Values estimated by a neural network for materials that may not exist:

Compound, Symmetry, Case, Method, Remark, Result
Ti-Ta-Nb compound Ti2TaNb, Fm-3m, -, ML-r²SCAN, -, bulk modulus 143 GPa
tetragonal Nb5Si3(100)/SiO2(001) [P4_32_12] interface, -, -, ML-r2SCAN+rVV10 with HSE06 band edges, this method failed a lab check, electron barrier 2.93 eV
TaN(100)–1L-BiOCl interface, -, -, ML-r2SCAN+rVV10, -, unrelaxed work of separation 1.20 J/m²
gallium oxychloride, P2_13, temperature: 300, ML-r²SCAN, -, mean lattice thermal conductivity with one isotope of each element at 300 K by the Boltzmann equation in r2SCAN 1.65 W/(m K)
ZnScPO4, P2_1, (100)-oriented surface, ML-r²SCAN, -, ionization energy 5.72 eV
SnBe2SiP4, I-4, "Si_Sn center, growth conditions giving the lowest defect formation energy", ML-r2SCAN with HSE06 band edges, further charges may be stable, formation energy with Fermi level in mid gap 0.01 eV
Ga2Ti2O7 (gallium titanium oxide), I4/m, (120)-oriented surface, ML-r²SCAN, -, surface energy 0.91 J/m2
ScAl4N5, R3m, (0001) surface, ML-r²SCAN, -, ionization energy 4.40 eV
CaCd7Te16 (calcium cadmium telluride), R-3, -, ML-r2SCAN+rVV10, -, bulk modulus 41.6 GPa
BaCa3S4 (barium calcium sulfide), P6_3/mmc, 300 K, ML-r2SCAN+rVV10, -, isotopically pure lattice thermal conductivity 5.6 W/(m K)
AlAs1−xPx (x = 0.625)–GaAs1−xPx (x = 0.375) heterointerface grown on ZnSe(001), -, -, ML-HSE06 + spin-orbit coupling, this method failed a lab check, hole barrier from the first layer into the second -0.67 eV
HfSiS–1L-WSSe (S side down) interface, -, -, ML-r2SCAN+rVV10 with HSE06 band edges, this method failed a lab check, electron barrier 0.79 eV